Surrogate-model predictions

With ML-r²SCAN, we obtain for Co(i) diffusion in ordered crystalline InGaZnO4 (P2/m) (charge state +3) a migration barrier of 1.17 eV.
With surrogate HSE, we obtain for Ni in an interstitial position adjacent to Ga incorporated on the Al sublattice in α-Al2O3 a binding energy of the complex (neutral pair from neutral constituents, isolated defects minus complex) of 0.32 eV.
Calculations on Fe in an interstitial position adjacent to Cd incorporated on the Ga sublattice in Ga1 N1 with ML-predicted HSE (remark: shallow levels aren't counted) yield a (0/1+) charge transition level below the CBM of 1.71 eV.
Calculations on C-vacancy-assisted migration of C-site Ge in rock-salt TiC (Fm-3m) with ML-estimated r²SCAN yield a migration barrier of 4.81 eV.
With estimated HSE, we obtain for Cr in an interstitial position adjacent to Sn incorporated on the Sr sublattice in antiferrodistortive SrTiO3 a binding energy of the complex ((Sn(Sr)-Cr(i))[5+] formed from Sn(Sr)[2+] + Cr(i)[3+], isolated defects minus complex) of 0.13 eV.
With surrogate HSE, we obtain for Ga-vacancy-assisted migration of Ga-site Sr in β-Ga2O3 (C2/m) (charge state -4) a migration barrier of 2.37 eV.
With surrogate HSE, we obtain for H in an interstitial position adjacent to Be in an interstitial position in h-BN a binding energy of the complex (neutral pair from neutral constituents, isolated defects minus complex) of 2.97 eV.
With ML-estimated HSE, we obtain for Hf on Ge's site next to interstitial K in alpha-quartz GeO2 (P3121) (remark: shallow levels aren't counted) a (1-/1+) charge transition level above the VBM of 4.81 eV.